# Properties predicted by machine learning for materials that may not exist

K3FeO3 in P21/c, (100) surface by ML-DFT (r2SCAN) => ionization potential 2.3 eV
CoCrO4 in Cmcm, (101) surface by ML-DFT (r2SCAN) => ionization potential 6.7 eV
CaZn<sub>3</sub>Sb<sub>4</sub>O<sub>8</sub> in R3, (21-31)-oriented surface by ML-r2SCAN+rVV10 => ionization potential 4.8 eV
Ag<sub>2</sub>CdSnTe<sub>2</sub>Se<sub>2</sub> in C2, (11-1)-oriented surface by ML-r2SCAN+rVV10 => ionization potential 5.5 eV
SrCdSnSe<sub>4</sub> in Ama2, (110)-oriented surface by ML-r2SCAN+rVV10 => ionization potential 6.2 eV
Li4BC3Se10 in Pc, (010) surface by ML-DFT (r2SCAN) => ionization potential 5.3 eV
HgZn<sub>3</sub>S<sub>4</sub> in I-42m, (102)-oriented surface by ML-r2SCAN+rVV10 => ionization potential 6.2 eV
LaYO<sub>3</sub> in Ibca, (111)-oriented surface by ML-DFT (r2SCAN) => ionization potential 5.1 eV
Cs<sub>3</sub>TlO<sub>2</sub> in Pmmn, (113)-oriented surface by ML-r2SCAN+rVV10 => ionization potential 2.1 eV
BaLaAgSeS<sub>2</sub> in Cmcm, (130)-oriented surface by ML-r2SCAN+rVV10 => ionization potential 4.5 eV
Pb<sub>3</sub>Y<sub>2</sub>Te<sub>2</sub>O<sub>4</sub> in R-3m, (0001)-oriented surface by ML-r2SCAN+rVV10 => ionization potential 4.4 eV
C<sub>6</sub>O<sub>3</sub>N<sub>6</sub> in P6<sub>3</sub>/m, (10-11)-oriented surface by ML-DFT (r2SCAN) => ionization potential 7.8 eV
Mg<sub>2</sub>VI<sub>6</sub> in P-31m, (0001)-oriented surface by ML-r2SCAN+rVV10 => ionization potential 5.7 eV
La<sub>3</sub>EuO<sub>4</sub>Cl<sub>4</sub> in Pmm2, (001)-oriented surface by ML-r2SCAN+rVV10 => ionization potential 7.1 eV
Ca4TiIr2O12 in R-3m, (0001) surface by ML-DFT (r2SCAN) => ionization potential 5.4 eV
LiSr3NbO6 in R-3c, (11-20) surface by ML-DFT (r2SCAN) => ionization potential 3.8 eV
Ac<sub>3</sub>SbO<sub>6</sub> in P2<sub>1</sub>/m, (10-2)-oriented surface by ML-r2SCAN+rVV10 => ionization potential 4.6 eV
ZnSc<sub>2</sub>O<sub>4</sub> in Pnma, (001)-oriented surface by ML-DFT (r2SCAN) => ionization potential 6.6 eV
BeH2 in Ibam, (010) surface by ML-DFT (r2SCAN) => ionization potential 7.5 eV
YAl<sub>3</sub>N<sub>4</sub> in P-43m, (110)-oriented surface by ML-DFT (r2SCAN) => ionization potential 4.4 eV
Sn<sub>8</sub>P<sub>6</sub>PbS<sub>23</sub> in P-4m2, (112)-oriented surface by ML-r2SCAN+rVV10 => ionization potential 5.7 eV
K<sub>12</sub>Al<sub>2</sub>H<sub>3</sub>W<sub>3</sub>N<sub>9</sub> in R3m, (0001)-oriented surface by ML-DFT (r2SCAN) => ionization potential 2.3 eV
Zr<sub>3</sub>RuN<sub>4</sub>S in Pnma, (010)-oriented surface by ML-DFT (r2SCAN) => ionization potential 4.8 eV
NaCaFeF6 in P212121, (011) surface by ML-DFT (PBEsol) => ionization potential 6.8 eV
La2(CN2)NCl in Cmmm, (151) surface by ML-r2SCAN+rVV10 => ionization potential 4.1 eV
MgSb2Te4 in Pnma, (001) surface by ML-DFT (r2SCAN) => ionization potential 5.2 eV
CsAgZrS<sub>3</sub> in Cmcm, (112)-oriented surface by ML-r2SCAN+rVV10 => ionization potential 4.8 eV
RbNa<sub>2</sub>Si<sub>3</sub>NiP<sub>5</sub> in P1, (10-1)-oriented surface by ML-r2SCAN+rVV10 => ionization potential 3.5 eV
Na<sub>2</sub>BeO<sub>2</sub> in C2/m, (201)-oriented surface by ML-DFT (r2SCAN) => ionization potential 3.8 eV
Be<sub>3</sub>CdTe<sub>2</sub>O<sub>2</sub> in Pm, (100)-oriented surface by ML-DFT (r2SCAN) => ionization potential 5.2 eV
WO<sub>3</sub> in I23, (100)-oriented surface by ML-DFT (r2SCAN) => ionization potential 8.2 eV
Ba<sub>4</sub>HfRu<sub>3</sub>S<sub>12</sub> in R-3m, (0001)-oriented surface by ML-DFT (r2SCAN) => ionization potential 4.1 eV